These calculated values have been blurred a little, so none is exact

Compound; Case; Theory; Binding energy Eb for n-type limit, EF = Ec (positive means attraction) [eV]
zinc-blende InP; substitutional silicon impurity at the indium site complexed with a substitutional beryllium impurity at the indium site; approximate DFT-HSE06; 0.29